# Properties predicted by machine learning for materials that may not exist

Ag(001) on MgF2(100) (rutile structure) by ML-r2SCAN+rVV10 (remark: this method failed a lab check) => reversible work per unit area to separate the interface into two free surfaces 0.3 J m⁻²